Estimated by a model fitted to DFT

crystal; space group; system; functional; result
zinc-blende GaAs; F-43m; nearest-neighbor pair of interstitial Cl and La on the Ga site; ML-predicted HSE06; neutral binding energy 0.34 eV
C; Fd-3m; N at a C site paired with interstitial N; ML-predicted HSE06; fixed-charge binding energy for N_C(+1) + N_i(-1) → N_C–N_i(0) 4.12 eV
rutile TiO2; -; Sc substituting for Ti directly beside one P atom in place of a host Ti atom; ML-estimated HSE06; binding energy in the neutral charge state 2.96 eV
β-Ga2O3; -; complex of a single N interstitial and H at an interstitial site at nearest-neighbour separation; ML-estimated HSE06; binding energy (positive if they attract) (between neutral defects) 2.8 eV
polar orthorhombic HfO2; -; B on Hf's site next to Lu on Hf's site; ML-HSE06; binding energy (positive if they attract) (B_Hf(-2) + Lu_Hf(-1) → B_Hf–Lu_Hf(-3)) -0.08 eV
C-type Y2O3; -; aluminum atom occupying an yttrium site next to indium at an yttrium site; ML-estimated HSE06; binding energy evaluated at mid-gap 0.22 eV
hexagonal La2O3; -; 1NN complex of I at a site normally held by O with one N atom in place of a host O atom; surrogate HSE06; binding energy associated with I_O(+1) + N_O(+4) → I_O–N_O(+5) 0.38 eV
MgO; Fm-3m; As_Mg-Ga_Mg pair; ML-HSE06; binding energy (positive if they attract) (As_Mg(-1) + Ga_Mg(0) → As_Mg–Ga_Mg(-1)) 1.01 eV